Values estimated by a neural network for possibly hypothetical materials

Within ML-r2SCAN+rVV10, Al0.71Lu0.15La0.14O1.5 glass (remark: a learned potential made the glass) is found to have an avg. CN of cations of 5.05.